Rough figures, taken from calculations and perturbed at random

With approximate HSE06, we obtain for Ti replacing a Hf atom paired with substitutional Y on the Zr sublattice in HfZrO4 (Pc) (an ordered alloy) a ε(-2/-3) − E_V of 5.19 eV. With approximate r2SCAN, we obtain for Ti migration by the interstitial mechanism in GaN (P63mc) (wurtzite, charge +3, unpaired electrons: 1) a migration barrier (within the (0 0 1) plane) of 1.69 eV. Calculations on a complex of Ba replacing a Hf atom and substitutional Ca on the Hf sublattice in monoclinic HfO2 with approximate HSE06 (remark: the host may rearrange around Ba_Hf–Ca_Hf(0); the host may rearrange around Ba_Hf–Ca_Hf(-2)) yield a distance of the 0/-2 level below the conduction band of 4.09 eV. With approximate HSE06, we obtain for Ga substituting for Al with one Ge atom in place of a host Al atom as its nearest neighbour in α-Al2O3 (remark: some electrons of Ga_Al–Ge_Al(-3) may be the host's own; some electrons of Ga_Al(-2) may be the host's own) a binding energy (attraction positive) for Ga_Al(-2) + Ge_Al(-1) → Ga_Al–Ge_Al(-3) of -0.49 eV. Calculations on a single Ga vacancy immediately neighbouring one Ge atom in place of a host Ga atom in β-Ga2O3 with approximate HSE06 (remark: the host may rearrange around Ge_Ga–v_Ga(+1); v_Ga(+2) can rearrange into a lower defect; the host may rearrange around v_Ga(+2); v_Ga can rearrange into a lower defect) yield a binding energy when E_F lies at the host's own trapped hole's level of -1.73 eV. With approximate HSE06, we obtain for the Mg_Al-Si_Al pair in wurtzite AlN a +1/0 level below the conduction band minimum of 5.34 eV.